Output of a DFT surrogate (not first-principles results)

## YZn<sub>2</sub>InS<sub>2</sub>N<sub>2</sub> (space group No. 2)
ML-r²SCAN+rVV10 results
formation energy: -0.98 eV/atom

## CuZn (space group No. 221), (111) facet
ML-r2SCAN results
work function: 4.43 eV

## a-HfO<sub>2</sub>–crystalline MoTaN<sub>2</sub> interface, interfacial oxygen 7 nm⁻²
ML-r2SCAN results
remark: a learned potential made the glass
unrelaxed work of separation: 4.23 J/m²

## amorphous Sb33As25Se42
ML-r²SCAN+rVV10 results
remark: a learned potential made the glass
formation energy: -0.07 eV/atom

## MgAu2(WO4)4 (space group Fdd2)
ML-r2SCAN results
static dielectric constant: 13.4

## amorphous Ta60La40 oxide
ML-r2SCAN results
remark: a learned potential made the glass
static dielectric constant: 20.3

## Co3Ga (space group P63/mmc)
ML-r2SCAN results
phonon-limited resistivity at 300 K: 14.9 μΩ cm

## LaPd<sub>2</sub>VO<sub>6</sub> (space group No. 62), v<sub>Pd</sub> migration, ion charge: 3, path: the easiest
ML-r²SCAN on a learned potential's paths results
migration barrier: 1.44 eV

## LiTa<sub>4</sub>Se<sub>8</sub> (space group No. 12)
ML-r²SCAN+rVV10 results
bulk modulus: 50.0 GPa

## BaLaCuTeSe<sub>2</sub> (space group No. 63), Ba monovacancy
ML-r²SCAN+rVV10 with HSE06 band edges results
remark: further charges may be stable
transition level above valence band (0/-1): 0.09 eV

## amorphous Ti<sub>0.76</sub>La<sub>0.24</sub>O<sub>x</sub>N<sub>y</sub> (N/(N+O) = 0.42)
ML-r2SCAN results
remark: a learned potential made the glass
static dielectric constant: 32.3

## ZnSiAs<sub>2</sub>(110) [I-42d]/Cu<sub>2</sub>CdSiSe<sub>4</sub>(010) [Pmn2<sub>1</sub>] heterointerface
ML-r²SCAN+rVV10 with HSE06 band edges results
valence offset (film less substrate): 0.49 eV

## Na<sub>2</sub>Mg<sub>2</sub>ScBe<sub>2</sub>F<sub>13</sub> (space group No. 2)
ML-r2SCAN results
mean electron effective mass: 32 m_e

## BaSc<sub>2</sub>Si<sub>3</sub>O<sub>10</sub> (space group No. 11), Ba-site Y
ML-HSE06 results
remark: further charges may be stable
transition level above valence band (+1/0): 5.64 eV

## I4/mmm KAgO(110) on Pca21 HfO2(100)
ML-r²SCAN+rVV10 results
remark: this method failed a lab check
work of separation: 0.95 J/m²

## Nb(110)/1L-α-In<sub>2</sub>Se<sub>3</sub> (tetrahedral In down) contact
ML-r²SCAN+rVV10 with HSE06 band edges results
remark: this method failed a lab check
electron barrier: 0.49 eV

## PSe (space group No. 2)
ML-r²SCAN+rVV10 results
formation energy: -0.07 eV/atom

## Y4TeAu3 (space group P63/mmc), (10-14) surface
ML-r²SCAN+rVV10 results
work function: 3.30 eV

## Sr<sub>2</sub>Ga<sub>2</sub>Sn<sub>3</sub> (space group No. 176)
ML-r2SCAN results
shear modulus: 22.7 GPa

## Ca<sub>2</sub>TeCl<sub>2</sub> (space group No. 164), (0001) facet
ML-r2SCAN results
ionization energy: 5.63 eV

## amorphous SiO<sub>2</sub>–HfO<sub>2</sub> dielectric stack incorporating a layer of Dy–Y–O with cation fractions of 50% Dy and 50% Y
ML-r2SCAN results
remark: a learned potential made the glass; this method failed a lab check; the HfO2 is largely crystalline
threshold shift: -0.390 V

## Ba2ZnSb2 (space group Ibam), interstitial H, in the growth that favours it most
ML-r²SCAN+rVV10 with HSE06 band edges results
remark: further charges may be stable
formation energy with Fermi level in mid gap: 1.30 eV

## MgF<sub>2</sub>(101) covered by Cd(0001)
ML-r²SCAN+rVV10 with HSE06 band edges results
electron barrier: 2.63 eV

## Ni<sub>4</sub>Pd<sub>5</sub> (space group No. 139), (100) facet
ML-r2SCAN results
surface energy: 1.83 J/m2